A fitted model's guesses for materials that may not exist (not first-principles results):

When monoclinic Sc8RhZn2 [C2/m] is calculated with ML-r2SCAN meta-GGA, the shear modulus of elasticity is 32.8 GPa. We ran ML-r2SCAN meta-GGA on HoCo4B [P6/mmm] and found that its shear modulus of elasticity is 80 GPa. When monoclinic W7Sb(As2O7)8 [P21/m] is calculated with ML-r2SCAN+U, the shear modulus of elasticity is 33.1 GPa. We ran ML-r2SCAN meta-GGA on La6NiIr2Pd [R3] and found that its shear modulus of elasticity is 14.4 GPa.